Predictions of a model fitted to DFT for materials that may not exist (not simulated directly):

crystal	symmetry	method	result
Sr₄TiOsO₈	Cmmm, orthorhombic	ML-r2SCAN	plasma frequency ωp 1.23 eV
ScPt2Zn2	P4/nmm	ML-r2SCAN	shear modulus G 31.2 GPa